Estimated by a model fitted to DFT

We ran surrogate r²SCAN+rVV10 on Cmce Ga(001) on I-42d CaGeN2(110) (remark: this method failed a lab check: work of separation) and found that its work of separation is 1.3 J/m².
We ran surrogate r²SCAN+rVV10 on a La (001) coating on Li-terminated LiAlO2 (101) (remark: this method failed a lab check: a work of adhesion's change between two substrates) and found that its work of separation is 0.8 J/m².